Machine-learning estimates, not calculations

The germanium-lutetium pair (Ge_{Si}–Lu_{C}) in 4H-SiC was studied in ML-estimated DFT-HSE06 (remark: shallow levels aren't counted), where its (+2/+1) CTL above the VBM equals 0.84 eV.
The lanthanum-vacancy pair (La_{Hf}–V_{Hf}) in m-HfO2 was studied in ML-predicted DFT-HSE06 (remark: shallow levels aren't counted), where its (−3/−5) CTL above the VBM equals 2.56 eV.
Within ML-predicted DFT-HSE06, the lithium-zirconium pair (Li_{Al}–Zr_{Al}) in sapphire (Al2O3) (remark: shallow levels aren't counted) is found to have a (0/−1) CTL above the VBM of 1.09 eV.